Estimates, from a fitted model

# ML-estimated atomic volume Ω [Å³ per atom]; ML-estimated Debye temperature [K]
NaAl0.9Fe0.1Si2O6 = 10.2 735
Mo3CuCl7 = 22 202
CrSb2O2 = 16.9 288
AlGdRb2Si4O12 = 15.1 453
Tl2Zn3O6 = 13.1 301
CaN1.9H0.1 = 13.5 426
InBa2SbS5 = 27 227
CoTl2O2 = 18.2 160